Approximate values from a learned model

Formula	Method	Remark	Schottky barrier to the conduction band [eV]
LaSe(100)/Zn2PN3(100) interface	ML-r²SCAN+rVV10 with HSE06 band edges	this method failed a lab check	1.6